Crystal	Space group	Functional	Estimated electronic band gap [eV]
Al$_3$VO$_4$	No. 25	ML-r2SCAN	0.0
CaGeF$_4$	No. 88	ML-r2SCAN+rVV10	4.8
ZnBeZrCN$_4$	No. 31	ML-r2SCAN	2.6
MgScCa	No. 129	ML-r2SCAN	0.0
Sc$_3$TaLaSi	No. 107	ML-r2SCAN	0.0
NiCdAl$_3$S$_5$	No. 12	ML-r2SCAN+rVV10	0.3
TcReRhTe	No. 129	ML-r2SCAN	0.0
In$_{10}$Mg$_6$Sr$_3$Ba	No. 71	ML-r2SCAN	0.0